Estimates from a network trained on simulations (not simulated directly)

formula & symmetry & system & functional & remark & result \\
\hline
Cs$_3$Rb$_2$V$_5$Pd$_5$S$_{20}$ & R3, rhombohedral & - & ML-r2SCAN+rVV10 & - & elastic shear modulus 7.2 GPa \\
Hf6Ti2Al5N7 & P3 & (0001) surface & an ML model of the study of adsorption in HSE06+D4 (starting from r2SCAN's structures) & - & HSE06+D4 adsorption energy of chlorine -1.74 eV \\
Rb2InRhO4 & P42/m & - & ML-r2SCAN & - & electronic part of the relative permittivity (ε$_{el}$) 4.14 \\
magnesium chromium vanadium oxide Mg$_{14}$CrVO$_{16}$ & P4/mmm, tetragonal & - & ML-r2SCAN+U & - & elastic shear modulus 123 GPa \\
amorphous Ta57Ti35Sc8 oxide & - & - & ML-r2SCAN+rVV10 & a learned potential made the glass & density (d) 6.35 g/cm3 \\
ThIr5 & Cmmm & - & ML-r2SCAN & - & elastic shear modulus 117 GPa \\
PdAuZn$_5$ intermetallic & R3m, rhombohedral & (11$\bar{2}$0) facet & ML-r2SCAN & - & E$_{ads}$(F) from r2SCAN -0.91 eV \\
MgSb$_2$S$_4$ & C2/m, monoclinic & - & ML-HSE06 & - & estimated E$_g$ 2.05 eV \\